Values estimated by a neural network for real and hypothetical materials.

With ML-r²SCAN+rVV10, we obtain for cubic CaO(100) with a β-Mn-type Mo3Al2C(110) overlayer (remark: this method failed a lab check) a W_sep of 1.41 J m-2.
Calculations on tetragonal MoO2(100) with an oP10-CrB4(101) overlayer, lattice match 3 with ML-r²SCAN+rVV10 (remark: this method failed a lab check) yield a W_sep of 2.25 J m-2.